Task: estimate the ML-r2SCAN result for the Pr<sub>2</sub>Sc<sub>2</sub>B<sub>3</sub>(011) surface (P2<sub>1</sub>/c).
Answer: r²SCAN ΔE<sub>ads</sub>(H) -1.1 eV

Q: What does ML-r2SCAN give for Sc<sub>3</sub>CoRh<sub>2</sub> (P4/mmm)?
A: The predicted VBM–CBM gap is 0.0 eV.